Surrogate-model predictions

[ML-estimated r2SCAN+rVV10] orthorhombic Rh2S3(100) grown on cubic Mg3NF3(100): work of separation = 1 J/m²
[ML-estimated r2SCAN+rVV10] P-3m1 Nd2O2Se(0001) on P4/nmm Bi2OS2(001): work of separation = 0.5 J/m²
[ML-estimated r2SCAN+rVV10] Al(001)/rock salt-type TaN(110) (remark: this method has passed no lab check, and failed one on pairs that react): work of separation = 3.18 J/m²
[ML-estimated r2SCAN+rVV10] cubic CdTe(111)B grown on TiSi2-type RuAl2(001): work of separation = 1.14 J/m²
[ML-estimated r2SCAN+rVV10] fcc Pb(111) grown on rhombohedral Sr3P2O8(0001) (remark: this method failed a lab check: work of separation): work of separation = 0.34 J/m²
[ML-estimated r2SCAN+rVV10] L12 CuAu3(110) grown on cubic BAs(110) (remark: this method failed a lab check: work of separation): work of separation = 1.74 J/m²
[ML-estimated r2SCAN+rVV10] tetragonal SnO2(110) grown on cubic Na2S(110): work of separation = 1.06 J/m²
[ML-estimated r2SCAN+rVV10] fluorite-type DyH2(110) grown on monoclinic Zn3Mo2O9(001) (remark: this method failed a lab check: work of separation): work of separation = 1.82 J/m²
[ML-estimated r2SCAN+rVV10] tetragonal AgLaOS(001) grown on rhombohedral Al4C3(0001): work of separation = 1.34 J/m²
[ML-estimated r2SCAN+rVV10] tetragonal Nb4O5(201) grown on orthorhombic Ca3GeO(110) (remark: this method failed a lab check: work of separation): work of separation = 2.01 J/m²
[ML-estimated r2SCAN+rVV10] Fddd Sc2S3(001) on Fm-3m K2O(111): work of separation = 1.12 J/m²
[ML-estimated r2SCAN+rVV10] cubic LaZn(110) grown on orthorhombic YGe3(010): work of separation = 2.48 J/m²
[ML-estimated r2SCAN+rVV10] hexagonal LaZn5(0001) grown on tetragonal Hf2Si(001): work of separation = 3.45 J/m²
[ML-estimated r2SCAN+rVV10] rock-salt TbAs(100) grown on Pu2C3-type Y2C3(100): work of separation = 1.48 J/m²
[ML-estimated r2SCAN+rVV10] orthorhombic PtSi(100) grown on orthorhombic CuSbS2(001) (remark: this method failed a lab check: work of separation): work of separation = 1.78 J/m²
[ML-estimated r2SCAN+rVV10] R-3m NiCl2(0001) on 4H SiC(0001)A: work of separation = 0.4 J/m²
[ML-estimated r2SCAN+rVV10] P-3m1 SrMg2Bi2(0001) on R-3 MgPSe3(0001): work of separation = 0.29 J/m²
[ML-estimated r2SCAN+rVV10] cubic K2Pt(111) grown on hexagonal BN(0001): work of separation = 0.31 J/m²
[ML-estimated r2SCAN+rVV10] orthorhombic ZrSi(010) grown on monoclinic XeF3(11-1) (remark: this method failed a lab check: work of separation): work of separation = 4.39 J/m²
[ML-estimated r2SCAN+rVV10] trigonal ZrS2(0001) grown on cubic PbS(111): work of separation = 0.27 J/m²
[ML-estimated r2SCAN+rVV10] cubic YPd3(111) grown on TaN(10-10) [P-6m2]: work of separation = 2.17 J/m²
[ML-estimated r2SCAN+rVV10] Pbcn V2C(110) on P63/mmc NbSe2(0001): work of separation = 2.79 J/m²
[ML-estimated r2SCAN+rVV10] La(111)/MoO3(100) (remark: this method failed a lab check: a work of adhesion's change between two substrates): work of separation = 4.78 J/m²
[ML-estimated r2SCAN+rVV10] rhombohedral LaCuO3(11-20) grown on tetragonal CuGaS2(110) (remark: this method failed a lab check: work of separation): work of separation = 1.48 J/m²